Estimates, from a fitted model

For each compound: ML-estimated elastic stiffness constant C44 [GPa]; ML-estimated volume per atom V₀ [Å³]; ML-estimated Debye temperature [K]; ML-estimated tensile modulus [GPa]; ML-estimated polycrystalline bulk modulus [GPa]
Cu3Mo4PtO17 | 44.1 12.14 360 101 100
CaNi5 | 69 13.74 410 166 130
RbBaH3 | 9.4 22.8 220 30.6 17
Pt0.66Fe0.34 | 106 14.25 290 231 240
Os2Fe8Co | 135 12.28 410 246 190
Sr3MgTa2O9 | 91 12.82 450 218 150
Ba3K2 | 4.06 65.8 95 7.1 6.4
Ba0.6Sr0.4Pb3 | 20.7 32.3 130 45.6 35
Mn3.48Sn0.52 (P63/mmc, #194) | 74 14.02 360 150 90
YbGa12 | 33.0 18.82 260 75 64
Co1.7Sn0.5Al0.5 | 77 13.00 400 192 170
Bi1.9As0.1Pt | 29.1 24.8 190 93 110
Cs0.9Rb0.1Si | 7.5 38.5 140 17.1 14
EuInCo2 | 37.3 19.33 230 92 68
Yb0.94O0.94S0.06 | 70 14.74 360 167 130
Ni3AgF7 | 29.3 11.77 360 81 90
Ti0.67Mn0.33 | 51 15.10 430 139 130
Fe9Rh10Ni | 115 13.27 360 191 200
CuBrCl | 5.7 23.9 150 20.2 14
Co3Ge | 48.1 11.36 390 182 190
Ti0.33V0.67 (Im-3m, #229) | 33.3 15.29 300 81 140
P0.9S0.1 | 8.8 20.9 290 45.2 23
KCl0.41I0.59 | 4.80 38.5 160 17.5 14
NiHfF6 | 32.7 14.49 320 68 27